A fitted model's guesses for possibly hypothetical materials (not first-principles results)

[ML-r2SCAN+rVV10 with HSE06 band edges] ordered Hf0.75Zr0.25S2 (space group R-3m, rhombohedral), Nb at the Zr position (remark: further charges may be stable): (+1/0) donor level above the valence band = 1.1 eV